{"compound": "Zr6AuZn5", "space_group": "Immm", "system": "(010) surface", "method": "an ML model of the study of adsorption in HSE06+D4 (starting from r2SCAN's structures)", "HCOO adsorption energy (HSE06+D4) [eV]": -3.74}